Estimates for ideal, clean interfaces

Formula, Theory, Remark, Interfacial cleavage energy [J m⁻²]
C-terminated Ti3AlC (001) (antiperovskite structure)/Ce (111) interface, ML-estimated r²SCAN+rVV10, "this method has passed no lab check, and failed one on pairs that react", 2.72